Estimates for ideal, clean interfaces

According to surrogate r²SCAN+rVV10, hexagonal ScB2(11-20) on an orthorhombic Ta3N5(110) substrate (remark: this method failed a lab check: work of separation) has a W_sep of 3.8 J/m2.

At the surrogate r²SCAN+rVV10 level, bcc K(110) on a cubic HfB12(111) substrate shows a W_sep of 1.7 J/m2.

According to surrogate r²SCAN+rVV10, tetragonal Mn2Au(110) on a hexagonal PdTe(10-10) substrate has a W_sep of 1.6 J/m2.

At the surrogate r²SCAN+rVV10 level, η′-Cu6Sn5(100) on a rhombohedral B(11-20) substrate (remark: this method failed a lab check: work of separation) shows a W_sep of 2.6 J/m2.